Properties predicted by machine learning (not first-principles results):

ML-r2SCAN+rVV10 gives RuLa3GeS7 (No. 173) (temperature: 300 K) a lattice thermal conductivity κ_l in the c direction of 2.47 W m⁻¹ K⁻¹.
ML-r2SCAN+U predicts that AlAuF6 (No. 148) (temperature: 300 K) has a lattice thermal conductivity κ_l in the c direction of 10.2 W m⁻¹ K⁻¹.
ML-r2SCAN gives PtSr2SO6 (No. 14) (temperature: 300 K) a lattice thermal conductivity κ_l in the c direction of 2.36 W m⁻¹ K⁻¹.
ML-r2SCAN predicts that NaBeP (P4/nmm) (at 300 K) has a lattice thermal conductivity κ_l in the c direction of 3.8 W m⁻¹ K⁻¹.
ML-r2SCAN predicts that SnNiCaO4 (No. 74) (temperature: 300 K) has a lattice thermal conductivity κ_l in the c direction of 8.9 W m⁻¹ K⁻¹.
ML-r2SCAN gives Ba2AgF6 (P-1) (at 300 K) a lattice thermal conductivity κ_l in the c direction of 1.49 W m⁻¹ K⁻¹.
ML-r2SCAN predicts that neodymium oxyfluoride (No. 1) (temperature: 300 K) has a lattice thermal conductivity κ_l in the c direction of 3.46 W m⁻¹ K⁻¹.
ML-r2SCAN+rVV10 predicts that Cd4Zn2Be2SeS7 (No. 8) (temperature: 300 K) has a lattice thermal conductivity κ_l in the c direction of 5.3 W m⁻¹ K⁻¹.
ML-r2SCAN predicts that strontium pyrotantalate (No. 12) (temperature: 300 K) has a lattice thermal conductivity κ_l in the c direction of 3.6 W m⁻¹ K⁻¹.
ML-r2SCAN+rVV10 predicts that Ba2Mg2TeSe2S (C2) (at 300 K) has a lattice thermal conductivity κ_l in the c direction of 1.48 W m⁻¹ K⁻¹.
ML-r2SCAN+U predicts that CdPO3 (No. 63) (temperature: 300 K) has a lattice thermal conductivity κ_l in the c direction of 3.25 W m⁻¹ K⁻¹.
ML-r2SCAN gives YSbSe (No. 62) (temperature: 300 K) a lattice thermal conductivity κ_l in the c direction of 2.41 W m⁻¹ K⁻¹.
ML-r2SCAN+rVV10 predicts that Y3LaSe6 (No. 11) (temperature: 300 K) has a lattice thermal conductivity κ_l in the c direction of 2.33 W m⁻¹ K⁻¹.
ML-r2SCAN gives Cs2Se3O7 (No. 2) (temperature: 300 K) a lattice thermal conductivity κ_l in the c direction of 0.49 W m⁻¹ K⁻¹.
ML-r2SCAN+rVV10 predicts that La3MnAsSe7 (P63) (at 300 K) has a lattice thermal conductivity κ_l in the c direction of 1.29 W m⁻¹ K⁻¹.
ML-r2SCAN predicts that Ru3LaCa5BaO14 (No. 8) (temperature: 300 K) has a lattice thermal conductivity κ_l in the c direction of 3.03 W m⁻¹ K⁻¹.
ML-r2SCAN predicts that SrZn7O8 (P3m1) (at 300 K) has a lattice thermal conductivity κ_l in the c direction of 6.6 W m⁻¹ K⁻¹.
ML-r2SCAN predicts that Ba2Tl2InAg5S7 (P-1) (at 300 K) has a lattice thermal conductivity κ_l in the c direction of 0.39 W m⁻¹ K⁻¹.
ML-r2SCAN predicts that InPO4 (Pnma) (at 300 K) has a lattice thermal conductivity κ_l in the c direction of 3.9 W m⁻¹ K⁻¹.
ML-r2SCAN gives SrKB3O6 (No. 20) (temperature: 300 K) a lattice thermal conductivity κ_l in the c direction of 0.97 W m⁻¹ K⁻¹.
ML-r2SCAN predicts that MgCdSi2P4 (I-4) (at 300 K) has a lattice thermal conductivity κ_l in the c direction of 13.0 W m⁻¹ K⁻¹.
ML-r2SCAN+rVV10 gives AgAl5Se8 (C2) (at 300 K) a lattice thermal conductivity κ_l in the c direction of 1.93 W m⁻¹ K⁻¹.
ML-r2SCAN+rVV10 gives Sr4Ca2Sb3I3 (R-3m) (at 300 K) a lattice thermal conductivity κ_l in the c direction of 0.80 W m⁻¹ K⁻¹.
ML-r2SCAN predicts that magnesium thioaluminate (No. 82) (temperature: 300 K) has a lattice thermal conductivity κ_l in the c direction of 13.9 W m⁻¹ K⁻¹.